Output of a DFT surrogate for known or invented materials (not first-principles results):

At the ML-r2SCAN level, orthorhombic V15Mo [Cmmm, #65] shows a plasma frequency of 5.4 eV.

At the ML model of the bands' velocities (r2SCAN, with PBEsol's spin-orbit correction) level, orthorhombic CaPt2As [Pnma, #62] shows a ħω_p (r²SCAN) of 2.6 eV.

At the ML-r2SCAN level, tetragonal Mn2Sc5As [P-42m, #111] shows a plasma frequency of 1.5 eV.

At the ML-r2SCAN level, rhombohedral Ca3ZrMg8 [R3m, #160] shows a plasma frequency of 3.0 eV.

At the ML-r2SCAN level, cubic Pt2PbSn3 [Pn-3m, #224] shows a plasma frequency of 5.0 eV.

At the ML-r2SCAN level, Sc6Ir5Zn [Immm] shows a plasma frequency of 3.6 eV.

According to ML-r2SCAN, tetragonal HfNb4Ru5 [P4/mmm, #123] has a plasma frequency of 4.6 eV.

According to ML-r2SCAN, La3Y4Si11Ni2Au8 [P-4m2] has a plasma frequency of 3.3 eV.

According to ML-r2SCAN, monoclinic CsRb3KHg [P2_1/m, #11] has a plasma frequency of 2.0 eV.

According to ML-r2SCAN, tetragonal AgSbPd6Au2 [I4/mmm, #139] has a plasma frequency of 4.9 eV.

According to ML-r2SCAN, tetragonal CaCu4Ga2 [P4_2/mnm, #136] has a plasma frequency of 5.3 eV.

According to ML-r2SCAN, monoclinic ScPtAu11 [C2/m, #12] has a plasma frequency of 4.8 eV.

According to ML-r2SCAN, rhombohedral YMg2Al9 [R-3m, #166] has a plasma frequency of 5.4 eV.

At the ML-r2SCAN level, ThOs2Si2 [I4/mmm] shows a plasma frequency of 4.6 eV.

At the ML-r2SCAN level, tetragonal SrPd2Sc4 [I4/mmm, #139] shows a plasma frequency of 2.5 eV.

According to ML-r2SCAN, tetragonal Y2RuCu3Ga4 [P-4m2, #115] has a plasma frequency of 4.3 eV.

At the ML-r2SCAN level, Ti6RuTe2 [P-62m] shows a plasma frequency of 2.6 eV.

According to ML-r2SCAN, Ra2MgAg3In4 [P-4m2] has a plasma frequency of 4.3 eV.

At the ML-r2SCAN level, tetragonal Zr2V2SnSi [P4mm, #99] shows a plasma frequency of 2.9 eV.

At the ML-r2SCAN+rVV10 level, monoclinic Ca9Ag4Sn3As2S2 [P2_1/c, #14] shows a plasma frequency of 1.2 eV.

According to ML-r2SCAN, Y3Ca3Zn [C2/m] has a plasma frequency of 1.7 eV.

At the ML-r2SCAN level, Eu3Al3In2Fe3C7 [P-6] shows a plasma frequency of 1.4 eV.

According to ML-r2SCAN, trigonal Th2Fe9Si [P3m1, #156] has a plasma frequency of 2.2 eV.

At the ML-r2SCAN level, Ti12Sb3Te [Pmmm] shows a plasma frequency of 2.4 eV.

According to ML-r2SCAN, tetragonal Ba8YAlGa7Ge16Pd7 [I-4m2, #119] has a plasma frequency of 2.6 eV.

According to ML-r2SCAN, hexagonal Mg5Ga2Al [P6_3/mmc, #194] has a plasma frequency of 4.9 eV.

According to ML-r2SCAN, tetragonal CeCu2Al2 [I4/mmm, #139] has a plasma frequency of 4.2 eV.

According to ML-r2SCAN+rVV10, orthorhombic Pd2CoC [Immm, #71] has a plasma frequency of 3.9 eV.

According to ML-r2SCAN, rhombohedral TiInNbTe3 [R3m, #160] has a plasma frequency of 1.5 eV.

According to ML-r2SCAN, GdCoRuGe2 [I-4m2] has a plasma frequency of 3.9 eV.

According to ML-r2SCAN, hexagonal SrGa3Si2 [P6/mmm, #191] has a plasma frequency of 6.5 eV.

At the ML-r2SCAN level, tetragonal RuCu3Zn4 [P4/mmm, #123] shows a plasma frequency of 5.5 eV.